Estimates, from a fitted model

# ML-estimated transverse acoustic velocity [mm/μs]; ML-estimated total thermal conductivity [W/(cm K)]; ML-estimated bulk modulus K [GPa]; ML-estimated heat of formation [eV/atom]; ML-estimated highest phonon frequency [cm⁻¹]
Al0.8Cd0.2Sb0.45Te0.55 | 2.10 0.0267 40.3 -0.41 360
BaCaZnSb2 | 2.17 0.0109 39.4 -0.93 214
LiNb2C | 3.53 0.284 136 -0.40 750
ZrMoNi | 2.68 0.130 180 -0.26 305
Nd2Te4S11 | 1.94 0.0095 30.4 -0.70 390
Zr3Sb3P3Ni4 | 3.02 0.106 138 -0.85 390
CaNb3 | 2.12 0.202 102 0.10 254
Pr0.49Gd0.51 | 1.59 0.080 33.0 -0.08 110
Nb3Bi4HSeO13 | 2.32 0.0085 83 -1.96 1253
Ba0.42Ni4Sb11.8Sn0.2 | 2.42 0.121 84 -0.22 229
CrGeNi3 | 2.81 0.090 180 -0.22 294
LuNi0.96Co0.04As | 2.52 0.0319 119 -1.02 231
Ca0.48Sr0.52Co1.91As2 | 2.58 0.122 62 -0.63 282
InSb2S2I2Br3 | 1.40 0.00499 18.8 -0.56 303
Na2ZrO3 (C2/m) | 3.73 0.0471 82 -2.88 561
Ca3GeBr6Cl4 | 1.70 0.0059 18.4 -1.95 336
NdRu4As12 | 3.05 0.0322 133 -0.49 304